Surrogate-model predictions

Task: estimate the ML-estimated HSE06 result for V_Hf-Te_O in monoclinic HfO2.
Answer: association energy (neutral defects, positive if bound) 6.75 eV

Q: What does surrogate HSE06 give for V_O-Ba_Ga in β-Ga2O3?
A: The association energy (Ba_Ga^{-} + V_O^{0} ⇌ (Ba_Ga–V_O)^{-}, positive if bound) is 0.79 eV.

Q: What does surrogate HSE06 give for Be on In's site next to Nb on In's site in bixbyite In2O3 (Ia-3)?
A: The association energy (n-type limit, EF = Ec, positive if bound) is 1.03 eV.

Task: estimate the ML-HSE06 result for F_i-N_C in 3C-SiC (remark: shallow levels aren't counted).
Answer: charge-state transition level (2+/0) referenced to the VBM 0.28 eV

Q: What does ML-HSE06 give for Ti on B's site next to interstitial Co in h-BN (P63/mmc)?
A: The association energy (Ti_B^{0} + Co_i^{+} ⇌ (Ti_B–Co_i)^{+}, positive if bound) is 0.9 eV.

Q: What does ML-predicted HSE06 give for Se_O-Ca_Zn in wurtzite ZnO (remark: shallow levels aren't counted)?
A: The charge-state transition level (2+/+) referenced to the VBM is 0.32 eV.

Q: What does ML-predicted HSE06 give for Si_i-Ni_i in Si-I?
A: The association energy (EF = Ev + Eg/2, positive if bound) is 0.61 eV.

Task: estimate the estimated HSE06 result for Ca_Ga-Ag_Ga in zinc-blende GaAs.
Answer: association energy (Ag_Ga^{-} + Ca_Ga^{-} ⇌ (Ag_Ga–Ca_Ga)^{2-}, positive if bound) -0.15 eV

Q: What does ML-predicted HSE06 give for Si_Al-Be_Al in alpha-Al2O3 (R-3c)?
A: The association energy (p-type limit, EF = Ev, positive if bound) is -0.44 eV.

Q: What does ML-predicted HSE06 give for Fe on Si's site next to a vacancy of Si in α-quartz SiO2 (P3221)?
A: The association energy (Fe_Si^{+} + V_Si^{0} + h⁺ ⇌ (Fe_Si–V_Si)^{2+}, positive if bound) is 2.15 eV.

Task: estimate the ML-predicted HSE06 result for Be on Ga's site next to interstitial Cu in wurtzite GaN (P63mc).
Answer: association energy (EF = Ev + Eg/2, positive if bound) 1.38 eV

Task: estimate the ML-predicted HSE06 result for Li on Zr's site next to interstitial O in monoclinic ZrO2 (P21/c) (remark: shallow levels aren't counted).
Answer: charge-state transition level (+/0) referenced to the VBM 1.19 eV